Estimates, from a fitted model

# ML-estimated a-axis length [nm]; ML-estimated melting temperature [K]; ML-estimated highest phonon frequency [meV]
KGdSe4 [P4/nbm] = 0.64 1203 32
Al0.7K0.3O2 [I4/mmm, no. 139] = 0.530 1318 120
Al8 Au4 Ce1 Ge1 [P4/mmm, no. 123] = 0.482 1344 44
Y0.9Er0.1Rh5 [P6/mmm, no. 191] = 0.545 2047 34
NaFe1.8V0.2PO12S2 [R-3c, no. 167] = 0.90 1039 170
YCr2C2 [I4/mmm] = 0.336 2112 86
Au7 In2 Rb4 [R-3m, no. 166] = 0.74 869 21
RuSn [P63/mmc] = 0.495 1743 30
DyMn3 [R-3m] = 0.552 1497 31
K1 O2 Yb1 [R-3m, no. 166] = 0.349 2077 63
Zr0.65Al3Sc0.35 [Pm-3m] = 0.411 1774 43
Sc3 Sn12 Yb1 [Pm-3m, no. 221] = 0.470 1067 24
Ba2 Cl2 Cu1 O2 [I4/mmm, no. 139] = 0.412 1334 60
Lu1 Ni1 [Pm-3m, no. 221] = 0.333 1523 19
Co2MnSn0.24Sb0.76 [Fm-3m, no. 225] = 0.616 1450 33
Co1 Ir1 Sn1 [P-62m, no. 189] = 0.504 1414 29
Ge3 Pr1 Ru1 [Pm-3m, no. 221] = 0.441 1478 35
K2Ca2Ti3O9 [R3] = 0.564 1680 100
K2PdI6 [I4/mmm] = 0.88 631 25
Li1 Ni2 Si1 [Fm-3m, no. 225] = 0.562 1500 59
Br1 H4 P1 [P-43m, no. 215] = 0.613 344 300
Ag1 Al3 P2 Se2 [P-4m2, no. 115] = 0.403 1538 57
C10 Co29 La3 Si4 [P4/nmm, no. 129] = 0.82 1585 82
Cu1 I2 [P6_222, no. 180] = 0.531 660 22
Co1 Cu2 O2 [I4_1/amd, no. 141] = 0.351 1458 77
Ba0.2Sr1.8CuCl2O2 [I4/mmm, no. 139] = 0.403 1378 64
Er1 Li1 Te2 [I4/mcm, no. 140] = 0.520 1608 27
As11 Ni18 Pr8 [P-6m2, no. 187] = 0.511 1507 31
Tb0.4Tm1.6SeO2 [P-3m1, no. 164] = 0.382 2276 59
PrMg0.95Tl0.05 [Pm-3m, no. 221] = 0.418 1082 24
La3Zn3B5O15 [P63mc] = 0.69 1556 160
Cu3 Fe4 In1 O12 [Im-3, no. 204] = 0.70 1461 76